compound  space group  method  volume [Å³/atom]
Mg2GaSe3Br  Pc  ML-r2SCAN+rVV10  26.6